Q: What does ML-DFT (r2SCAN) give for cubic LiZrPtIn (#216)?
A: The static dielectric constant is 27.

Task: estimate the ML-hybrid DFT (HSE06) result for rhombohedral Pb$_2$PdTiO$_6$ (#160).
Answer: static dielectric constant 97

Task: estimate the ML-DFT (r2SCAN) result for Ba3SrSi8O8N8 (P1).
Answer: static dielectric constant 11

Q: What does ML-DFT (r2SCAN) give for Cu5Nb4O15 (P-3c1)?
A: The static dielectric constant is 49.

Task: estimate the ML-DFT (r2SCAN) result for Ba2Ge3O8 (P42/mcm).
Answer: static dielectric constant 10

Task: estimate the ML-PBEsol+U result for rhombohedral Co$_2$MnFe$_3$(PO$_4$)$_6$ (#146).
Answer: static dielectric constant 13

Task: estimate the ML-DFT (r2SCAN) result for trigonal Ca$_2$Ag$_2$H$_5$N$_9$ (#154).
Answer: static dielectric constant 9

Q: What does ML-DFT (r2SCAN) give for monoclinic Li$_2$GeOS$_2$ (#14)?
A: The static dielectric constant is 6.5.

Task: estimate the ML-r2SCAN+U and HSE06 result for CaBi2MnO6 (R3).
Answer: static dielectric constant 40

Task: estimate the ML-r2SCAN+U and HSE06 result for VNiOF7 (R3).
Answer: static dielectric constant 5.2

Q: What does ML-r2SCAN and r2SCAN+rVV10 give for trigonal InGaSeS (#164)?
A: The static dielectric constant is 9.

Task: estimate the ML-r2SCAN+U result for monoclinic CaNb$_2$O$_6$ (#12).
Answer: static dielectric constant 14

Task: estimate the ML-DFT (r2SCAN) result for orthorhombic FeGeOS (#29).
Answer: static dielectric constant 15

Q: What does ML-r2SCAN0 give for triclinic Rb$_3$IO$_5$ (#2)?
A: The static dielectric constant is 7.

Q: What does ML-DFT (r2SCAN) give for K3Cd2F7 (I4/mmm)?
A: The static dielectric constant is 10.

Q: What does ML-r2SCAN+U, with HSE06's ε∞ give for tetragonal CoV$_2$O$_6$ (#129)?
A: The static dielectric constant is 11.